{"compound": "SnGeSe3(001) slab", "space_group": "C2/m", "method": "ML-r2SCAN+rVV10", "ionization potential (IP) [eV]": 5.4}
{"compound": "MgBeSn2P4", "space_group": "I-4", "system": "Al incorporated on the Mg sublattice (AlMg)", "method": "ML-r2SCAN with HSE06 band edges", "remark": "further charges may be stable", "(+/0) defect level above the top of the valence band [eV]": 1.9}